Rough figures, taken from calculations and perturbed at random

Task: estimate the approximate HSE06 result for the nearest-neighbour pair of a single O interstitial and the Si vacancy in silicon.
Answer: +1/0 thermodynamic level (from VBM) 0.32 eV

Task: estimate the approximate r2SCAN result for mobile interstitial F with charge -1 in SnO2 [P42/mnm] (rutile).
Answer: migration barrier (along [0 0 1]) 0.01 eV

Task: estimate the approximate HSE06 result for C on O's site next to Ti on Hf's site in HfZrO4 [Pc] (an ordered alloy) (remark: some electrons of C_O–Ti_Hf(-3) may be the host's own).
Answer: binding energy of the complex formed via C_O(-2) + Ti_Hf(-1) → C_O–Ti_Hf(-3) -0.78 eV

Task: estimate the approximate HSE06 result for Sr on La's site next to a vacancy of O in rhombohedral LaAlO3.
Answer: binding energy with the Fermi level at the valence band's top 0.06 eV

Task: estimate the approximate HSE06 result for the Cu_Ga-Mg_Ga pair in zinc-blende GaAs.
Answer: binding energy (positive if they attract) (Cu_Ga(0) + Mg_Ga(-1) → Cu_Ga–Mg_Ga(-1)) 0.25 eV

Task: estimate the approximate HSE06 result for F replacing an O atom paired with La substituting for Al in α-Al2O3 [R-3c].
Answer: binding energy (positive if they attract) (between neutral defects) 1.26 eV

Q: What does approximate HSE06 give for F on N's site next to Sc on Ga's site in wurtzite GaN?
A: The charge-conserving binding energy for F_N(+2) + Sc_Ga(0) → F_N–Sc_Ga(+2) is 0.46 eV.

Q: What does approximate HSE06 give for a missing S atom next to a H interstitial in bulk 2H-WS2?
A: The pair binding energy for a Fermi level at the conduction band's bottom is 1.7 eV.

Q: What does approximate r2SCAN give for Al_i(+3) in ZnSe (zinc-blende) (remark: In r2SCAN a form with the displaced host atom further from the guest, or the host further rearranged, lies up to 0.2 eV below the lowest compact form)?
A: The rate-limiting migration barrier (in all three dimensions) is 1.1 eV.

Q: What does approximate HSE06 give for oxygen replacing a carbon atom paired with a H_i interstitial in zinc-blende SiC?
A: The +3/+1 ionization level above the VBM is 0.68 eV.

Task: estimate the approximate HSE06 result for the nearest-neighbour pair of the Ga_Al substitutional defect and an empty Al lattice site in wurtzite AlN (remark: Ga_Al–v_Al can rearrange into a lower defect).
Answer: 0/-1 transition level relative to the CBM (downward) 3.89 eV

Task: estimate the approximate HSE06 result for a complex of an Al_Si substitution and a V_O vacancy in zircon (ZrSiO4).
Answer: +2/+1 charge-state transition energy above the VBM 0.83 eV

Task: estimate the approximate HSE06 result for Al on Zn's site next to Na on Zn's site in sphalerite (ZnS).
Answer: energy lowering upon pairing, Al_Zn(+1) + Na_Zn(-1) → Al_Zn–Na_Zn(0) 0.34 eV

Task: estimate the approximate HSE06 result for the F-on-O substitution next to N at a site normally held by O in α-SnO [P4/nmm].
Answer: binding energy at E_F = mid-gap 0.42 eV

Task: estimate the approximate HSE06 result for a missing Si atom beside Hf in place of one Si atom in alpha-quartz SiO2 [P3221] (remark: the host may rearrange around Hf_Si–v_Si(-1); Hf_Si–v_Si can rearrange into a lower defect).
Answer: energy of the 0/-1 transition above the valence band top 3 eV

Task: estimate the approximate HSE06 result for the Si_Hf-Ta_Hf pair in polar orthorhombic HfO2.
Answer: transition level above valence band (+2/+1) 0.91 eV

Task: estimate the approximate HSE06 result for a hydrogen interstitial in BN [F-43m].
Answer: transition level above valence band (+1/0) 4.6 eV

Q: What does approximate HSE06 give for Al at a site normally held by Ga paired with a vacancy left by a missing O atom at nearest-neighbour distance in β-Ga2O3?
A: The binding energy when E_F lies at the conduction band's bottom is -0.04 eV.

Q: What does approximate HSE06 give for F at an O site next to a Zr vacancy in monoclinic ZrO2 [P21/c] (remark: the host may rearrange around F_O–v_Zr(0); F_O–v_Zr can rearrange into a lower defect; the host may rearrange around v_Zr(0); v_Zr can rearrange into a lower defect)?
A: The binding energy, neutral complex from neutral partners is 3.85 eV.

Q: What does approximate HSE06 give for N_O–V_O pair in the +1 charge state in MgO (rock-salt)?
A: The migration barrier (in all three dimensions) is 3.05 eV.

Q: What does approximate HSE06 give for an Y atom occupying a Ge site paired with an extra, interstitial H atom in quartz-type GeO2 (remark: the host may rearrange around Y_Ge–H_i(+2))?
A: The location of ε(+2/+1) above the valence band edge is 0.34 eV.

Q: What does approximate HSE06 give for the Cu_Zn-Li_i pair in zincite (ZnO)?
A: The binding energy evaluated at the valence band's top is 0.3 eV.

Q: What does approximate r2SCAN give for Cr interstitial [+1] in zinc-blende BAs (unpaired electrons: 5)?
A: The migration barrier (in all three dimensions) is 1.54 eV.

Task: estimate the approximate HSE06 result for B on Ge's site next to interstitial F in diamond-cubic Ge.
Answer: binding energy (positive if they attract) (between neutral defects) 0.99 eV

Task: estimate the approximate HSE06 result for interstitially diffusing Ni with charge 0 in Sc2O3 (bixbyite).
Answer: kinetic barrier to long-range diffusion (in all three dimensions) 0.14 eV

Task: estimate the approximate r2SCAN result for diffusing Mn interstitials [+1] in SiGe (ordered zinc-blende, unpaired electrons: 4).
Answer: long-range migration barrier (in all three dimensions) 0.54 eV

Task: estimate the approximate HSE06 result for the 1NN complex of substitutional Ti on the Hf site with one H atom in an interstitial position in HfSiO4 [I41/amd].
Answer: binding energy at E_F = mid-gap 0.54 eV

Task: estimate the approximate HSE06 result for the Cl_S-Cl_S complex in bulk 2H-MoS2.
Answer: +1/0 level, VBM-referenced 0.55 eV

Q: What does approximate HSE06 give for the Si_Y substitutional defect in the first coordination shell of one Hf atom in place of a host Y atom in cubic Y2O3?
A: The ε(-1/-2) above the valence band maximum is 5.93 eV.

Q: What does approximate HSE06 give for magnesium in place of one indium atom paired with the phosphorus vacancy in zinc-blende InP [F-43m] (remark: at or just beyond a band edge in HSE06)?
A: The ε(0/-1) referenced to the valence band edge is 1.46 eV.

Task: estimate the approximate HSE06 result for the H interstitial paired with the Nb-on-Ti substitution at nearest-neighbour distance in rutile TiO2 [P42/mnm] (remark: sensitive to the host's soft mode).
Answer: binding energy with pair and constituents neutral -0.42 eV

Q: What does approximate HSE06 give for Al on In's site next to Mg on In's site in bixbyite In2O3 [Ia-3] (remark: the host may rearrange around Al_In–Mg_In(+1); the host may rearrange around Al_In–Mg_In(+2))?
A: The energy of the +2/+1 transition above the valence band top is 0.44 eV.